Ra3Zr2O7 in No. 2, 300 K by ML-r2SCAN => lattice thermal conductivity without isotope scattering 1.85 W m⁻¹ K⁻¹
RbGaBr3 in P21/c by ML-HSE06 => estimated bandgap 4.33 eV
NiSi2 (110) with an In (101) overlayer by ML-r²SCAN+rVV10 (remark: this method failed a lab check) => work of separation W_sep 1.38 J m-2
MgCuSe4O12F4 in No. 4 by ML-r²SCAN+rVV10 and HSE06 => total (electronic + ionic) dielectric constant 5.28